# Estimates from a network trained on simulations for materials that may not exist (not calculations)

crystal & method & remark & work of separation W_sep [J m⁻²] \\
\hline
SnBi2Se4 in bilayer form & ML-r2SCAN+rVV10 & this method failed a lab check & 0.30 \\
Sn2Bi2S5 in bilayer form & ML-r2SCAN+rVV10 & this method failed a lab check & 0.29 \\
BiSe2 in bilayer form & ML-r2SCAN+rVV10 & this method failed a lab check & 0.34 \\
TiVSe4 in bilayer form & ML-r2SCAN+rVV10 & this method failed a lab check & 0.35 \\
AcBr3 in bilayer form & ML-r2SCAN+rVV10 & this method failed a lab check & 0.26 \\
TaOF3 in bilayer form & ML-r2SCAN+rVV10 & this method failed a lab check & 0.39 \\
NiS in bilayer form & ML-r2SCAN+rVV10 & this method failed a lab check & 0.45 \\
bilayer RuOCl2 & ML-r2SCAN+rVV10 & this method failed a lab check & 0.27 \\
bilayer In2S5 & ML-r2SCAN+rVV10 & this method failed a lab check & 0.38 \\
Ga2Te5 in bilayer form & ML-r2SCAN+rVV10 & this method failed a lab check & 0.28 \\
bilayer TaSe2Cl2 & ML-r2SCAN+rVV10 & this method failed a lab check & 0.23 \\
PbBi2Se4 in bilayer form & ML-r2SCAN+rVV10 & this method failed a lab check & 0.29 \\
FePtTe4 in bilayer form & ML-r2SCAN+rVV10 & this method failed a lab check & 0.49 \\
bilayer Mg3Si4O10(OH)2 & ML-r2SCAN+rVV10 & this method failed a lab check & 0.25 \\
bilayer NbF4 & ML-r2SCAN+rVV10 & this method failed a lab check & 0.43 \\
CdCl2 in bilayer form & ML-r2SCAN+rVV10 & this method failed a lab check & 0.18 \\
bilayer PdPS & ML-r2SCAN+rVV10 & this method failed a lab check & 0.44 \\
bilayer YBr3 & ML-r2SCAN+rVV10 & this method failed a lab check & 0.16 \\
SbIrTe2 in bilayer form & ML-r2SCAN+rVV10 & this method failed a lab check & 0.57 \\
VNi2Se2 in bilayer form & ML-r2SCAN+rVV10 & this method failed a lab check & 0.39 \\
bilayer MoNCl3 & ML-r2SCAN+rVV10 & this method failed a lab check & 0.16 \\
bilayer AuAgCl4 & ML-r2SCAN+rVV10 & this method failed a lab check & 0.23 \\
Co(OH)2 in bilayer form & ML-r2SCAN+rVV10 & this method failed a lab check & 0.62 \\
AgCl in bilayer form & ML-r2SCAN+rVV10 & this method failed a lab check & 0.31 \\
VF4 in bilayer form & ML-r2SCAN+rVV10 & this method failed a lab check & 0.27 \\
bilayer TaNi2Se2 & ML-r2SCAN+rVV10 & this method failed a lab check & 0.37 \\
LaAgNb2Se6 in bilayer form & ML-r2SCAN+rVV10 & this method failed a lab check & 0.37 \\
ReSeTe in bilayer form & ML-r2SCAN+rVV10 & this method failed a lab check & 0.34 \\
bilayer Nb2PdSe6 & ML-r2SCAN+rVV10 & this method failed a lab check & 0.35 \\
bilayer GaAuI4 & ML-r2SCAN+rVV10 & this method failed a lab check & 0.20 \\
LuPS4 in bilayer form & ML-r2SCAN+rVV10 & this method failed a lab check & 0.23 \\